PbZrO$_{3}$/Pb$_{0.5}$Ba$_{0.5}$ZrO$_{3}$ heterojunction on CaZrO$_{3}$(001) | an ML model of a dielectric-dependent hybrid + SOC (remark: this method failed a lab check) | conduction band discontinuity ΔE$_{c}$ (positive if higher in Ba$_{0.5}$Pb$_{0.5}$ZrO$_{3}$) 0.48 eV
β-Al$_{0.25}$In$_{0.25}$Ga$_{1.5}$O$_{3}$/β-In$_{0.5}$Al$_{0.5}$GaO$_{3}$ heterojunction on β-Ga$_{2}$O$_{3}$(−201) | an ML model of a dielectric-dependent hybrid + SOC (remark: this method failed a lab check) | conduction band discontinuity ΔE$_{c}$ (positive if higher in β-Al$_{0.5}$In$_{0.5}$GaO$_{3}$) -0.01 eV
β-Ga$_{2}$O$_{3}$/β-AlGaO$_{3}$ heterojunction on β-Al$_{0.75}$Ga$_{1.25}$O$_{3}$(−201) | an ML model of a dielectric-dependent hybrid + SOC (remark: this method failed a lab check) | conduction band discontinuity ΔE$_{c}$ (positive if higher in β-AlGaO$_{3}$) 0.87 eV
KNbO$_{3}$/SrSn$_{0.5}$Zr$_{0.5}$O$_{3}$ heterojunction on LaAl$_{0.75}$Sc$_{0.25}$O$_{3}$(001) | an ML model of a dielectric-dependent hybrid + SOC (remark: this method failed a lab check) | conduction band discontinuity ΔE$_{c}$ (positive if higher in SrZr$_{0.5}$Sn$_{0.5}$O$_{3}$) 3.43 eV
β-Al$_{1.25}$In$_{0.25}$Ga$_{0.5}$O$_{3}$/β-Ga$_{1.75}$Al$_{0.25}$O$_{3}$ heterojunction on β-Al$_{1.5}$In$_{0.5}$O$_{3}$(010) | an ML model of a dielectric-dependent hybrid + SOC (remark: this method failed a lab check) | conduction band discontinuity ΔE$_{c}$ (positive if higher in β-Al$_{0.25}$Ga$_{1.75}$O$_{3}$) -0.49 eV
LaSc$_{0.25}$Al$_{0.75}$O$_{3}$/NaSb$_{0.25}$Nb$_{0.75}$O$_{3}$ heterojunction on NaSbO$_{3}$(001) | an ML model of a dielectric-dependent hybrid + SOC (remark: this method failed a lab check) | conduction band discontinuity ΔE$_{c}$ (positive if higher in NaNb$_{0.75}$Sb$_{0.25}$O$_{3}$) -2.41 eV
AgTa0.75Nb0.25O3/LaGa0.25Sc0.75O3 on BaHf0.25Ti0.75O3(001) | an ML model of a dielectric-dependent hybrid + SOC (remark: this method failed a lab check) | conduction band discontinuity ΔE$_{c}$ (positive if higher in LaGa$_{0.25}$Sc$_{0.75}$O$_{3}$) 2.81 eV
PbSn$_{0.25}$Zr$_{0.75}$O$_{3}$/SrZrO$_{3}$ heterojunction on PbSnO$_{3}$(001) | an ML model of a dielectric-dependent hybrid + SOC (remark: this method failed a lab check) | conduction band discontinuity ΔE$_{c}$ (positive if higher in SrZrO$_{3}$) 1.28 eV
SrSnO$_{3}$/Na$_{0.5}$K$_{0.5}$NbO$_{3}$ heterojunction on PbSnO$_{3}$(001) | an ML model of a dielectric-dependent hybrid + SOC (remark: this method failed a lab check) | conduction band discontinuity ΔE$_{c}$ (positive if higher in K$_{0.5}$Na$_{0.5}$NbO$_{3}$) -0.61 eV
Sr$_{0.5}$Pb$_{0.5}$Ti$_{0.75}$Ge$_{0.25}$O$_{3}$/CaSn$_{0.5}$Hf$_{0.5}$O$_{3}$ heterojunction on SrTiO$_{3}$(001) | an ML model of a dielectric-dependent hybrid + SOC (remark: this method failed a lab check) | conduction band discontinuity ΔE$_{c}$ (positive if higher in CaHf$_{0.5}$Sn$_{0.5}$O$_{3}$) 2.59 eV
β-In$_{0.5}$Al$_{0.5}$GaO$_{3}$/β-Ga$_{0.75}$Al$_{1.25}$O$_{3}$ heterojunction on β-Al$_{1.5}$In$_{0.5}$O$_{3}$(010) | an ML model of a dielectric-dependent hybrid + SOC (remark: this method failed a lab check) | conduction band discontinuity ΔE$_{c}$ (positive if higher in β-Al$_{1.25}$Ga$_{0.75}$O$_{3}$) 1.43 eV
PbHfO$_{3}$/SrTi$_{0.75}$Hf$_{0.25}$O$_{3}$ heterojunction on KTa$_{0.5}$Nb$_{0.5}$O$_{3}$(001) | an ML model of a dielectric-dependent hybrid + SOC (remark: this method failed a lab check) | conduction band discontinuity ΔE$_{c}$ (positive if higher in SrHf$_{0.25}$Ti$_{0.75}$O$_{3}$) -0.12 eV
β-Al1.5In0.25Ga0.25O3/β-AlGaO3 on β-Al0.5Ga1.5O3(001) | an ML model of a dielectric-dependent hybrid + SOC (remark: this method failed a lab check) | conduction band discontinuity ΔE$_{c}$ (positive if higher in β-AlGaO$_{3}$) 0.05 eV
PbTiO$_{3}$/PbSnO$_{3}$ heterojunction on BaSn$_{0.25}$Ti$_{0.75}$O$_{3}$(001) | an ML model of a dielectric-dependent hybrid + SOC (remark: this method failed a lab check) | conduction band discontinuity ΔE$_{c}$ (positive if higher in PbSnO$_{3}$) 0.22 eV
β-Al$_{1.5}$In$_{0.25}$Ga$_{0.25}$O$_{3}$/β-Al$_{1.25}$In$_{0.25}$Ga$_{0.5}$O$_{3}$ heterojunction on β-AlIn$_{0.25}$Ga$_{0.75}$O$_{3}$(010) | an ML model of a dielectric-dependent hybrid + SOC (remark: this method failed a lab check) | conduction band discontinuity ΔE$_{c}$ (positive if higher in β-Al$_{1.25}$In$_{0.25}$Ga$_{0.5}$O$_{3}$) -0.23 eV
Ba0.5Sr0.5HfO3/KTa0.5Nb0.5O3 on Sr0.5Pb0.5SnO3(001) | an ML model of a dielectric-dependent hybrid + SOC (remark: this method failed a lab check) | conduction band discontinuity ΔE$_{c}$ (positive if higher in KTa$_{0.5}$Nb$_{0.5}$O$_{3}$) -2.39 eV
K$_{0.5}$Na$_{0.5}$Nb$_{0.5}$Sb$_{0.5}$O$_{3}$/AgSb$_{0.75}$Nb$_{0.25}$O$_{3}$ heterojunction on La$_{0.5}$Bi$_{0.5}$Ga$_{0.75}$Sc$_{0.25}$O$_{3}$(001) | an ML model of a dielectric-dependent hybrid + SOC (remark: this method failed a lab check) | conduction band discontinuity ΔE$_{c}$ (positive if higher in AgNb$_{0.25}$Sb$_{0.75}$O$_{3}$) -1.76 eV
β-AlGa$_{0.5}$In$_{0.5}$O$_{3}$/β-Ga$_{1.25}$Al$_{0.75}$O$_{3}$ heterojunction on β-Sc$_{2}$O$_{3}$(001) | an ML model of a dielectric-dependent hybrid + SOC (remark: this method failed a lab check) | conduction band discontinuity ΔE$_{c}$ (positive if higher in β-Al$_{0.75}$Ga$_{1.25}$O$_{3}$) 0.52 eV
PbSnO3/Sr0.5Pb0.5Sn0.5Ti0.5O3 on SrTiO3(001) | an ML model of a dielectric-dependent hybrid + SOC (remark: this method failed a lab check) | conduction band discontinuity ΔE$_{c}$ (positive if higher in Sr$_{0.5}$Pb$_{0.5}$Sn$_{0.5}$Ti$_{0.5}$O$_{3}$) 0.80 eV
β-Al0.5In0.25Ga1.25O3/β-Al0.75Ga1.25O3 on β-AlGaO3(001) | an ML model of a dielectric-dependent hybrid + SOC (remark: this method failed a lab check) | conduction band discontinuity ΔE$_{c}$ (positive if higher in β-Al$_{0.75}$Ga$_{1.25}$O$_{3}$) 0.55 eV
BaHf$_{0.75}$Zr$_{0.25}$O$_{3}$/CaHfO$_{3}$ heterojunction on LaInO$_{3}$(001) | an ML model of a dielectric-dependent hybrid + SOC (remark: this method failed a lab check) | conduction band discontinuity ΔE$_{c}$ (positive if higher in CaHfO$_{3}$) 0.93 eV
β-Ga$_{2}$O$_{3}$/β-Al$_{1.25}$In$_{0.5}$Ga$_{0.25}$O$_{3}$ heterojunction on β-Al$_{1.25}$In$_{0.25}$Ga$_{0.5}$O$_{3}$(001) | an ML model of a dielectric-dependent hybrid + SOC (remark: this method failed a lab check) | conduction band discontinuity ΔE$_{c}$ (positive if higher in β-Al$_{1.25}$In$_{0.5}$Ga$_{0.25}$O$_{3}$) 0.41 eV
AgNbO$_{3}$/LaSc$_{0.5}$Al$_{0.5}$O$_{3}$ heterojunction on La$_{0.5}$Y$_{0.5}$Ga$_{0.25}$Sc$_{0.75}$O$_{3}$(001) | an ML model of a dielectric-dependent hybrid + SOC (remark: this method failed a lab check) | conduction band discontinuity ΔE$_{c}$ (positive if higher in LaAl$_{0.5}$Sc$_{0.5}$O$_{3}$) 3.25 eV
NaSb$_{0.75}$Ta$_{0.25}$O$_{3}$/Pb$_{0.5}$Sr$_{0.5}$TiO$_{3}$ heterojunction on SrHf$_{0.75}$Ti$_{0.25}$O$_{3}$(001) | an ML model of a dielectric-dependent hybrid + SOC (remark: this method failed a lab check) | conduction band discontinuity ΔE$_{c}$ (positive if higher in Sr$_{0.5}$Pb$_{0.5}$TiO$_{3}$) 0.49 eV